{"compound": "cubic HoHg(110) on a tetragonal CuGaS₂(101) substrate", "method": "ML-r²SCAN+rVV10", "remark": "this method failed a lab check", "work of separation [J/m^2]": 1.9}
{"compound": "SrZr0.5Ti0.5O3/BiGa0.25Sc0.75O3 on SrTiO3(001)", "method": "an ML model of a dielectric-dependent hybrid + SOC", "remark": "this method failed a lab check", "VBO (SrZr₀.₅Ti₀.₅O₃ − BiGa₀.₂₅Sc₀.₇₅O₃) [eV]": -1.2}
{"compound": "amorphous Si84Co16 oxynitride with 40% N", "method": "ML-r²SCAN with HSE06's shift", "remark": "a learned potential made the glass; this method failed a lab check", "estimated optical gap E_opt from Tauc extrapolation [eV]": 4.1}
{"compound": "ZnInPTe", "space_group": "#160", "system": "Zn and Te on each other's sites, charge: 0", "method": "ML-r²SCAN+rVV10", "E_f (close antisite pair) [eV]": 3.5}
{"compound": "Cs₃AuO", "space_group": "#194", "method": "ML-r²SCAN", "remark": "without LO-TO splitting", "ω_max(Γ) [cm^-1]": 320}
{"compound": "cubic LaPt₂(100)/monoclinic La₂Si₂O₇(001), coincidence cell 2", "method": "ML-r²SCAN+rVV10 with HSE06 band edges", "remark": "this method failed a lab check", "Ec − EF at the interface [eV]": 2.6}
{"compound": "Sr₂Cu₃Pd", "space_group": "#3", "method": "ML-r²SCAN", "heat of formation [eV per atom]": -0.2}
{"compound": "Sr₂Al₆O₁₁", "space_group": "#58", "system": "Znᵢ center", "method": "an ML model of the study of a defect (r²SCAN, against HSE06's band edges)", "remark": "further charges may be stable", "E_form (mid-gap Fermi level, growth conditions favoring the defect) [eV]": 1.8}
{"compound": "BL CaCl₂O₄", "method": "ML-r²SCAN+rVV10", "remark": "this method failed a lab check", "work of separation [J/m^2]": 0.31}
{"compound": "Ba₈Na₃Hg₃Ge₂Te₃O₁₂", "space_group": "#1", "method": "ML-r²SCANh", "heat of formation [eV per atom]": -2.1}
{"compound": "Ac₂GeMoO₈", "space_group": "#82", "method": "ML-HSE", "estimated band gap [eV]": 4.0}
{"compound": "AlVBO₄", "space_group": "#91", "method": "ML-HSE", "high-frequency dielectric constant": 3.6}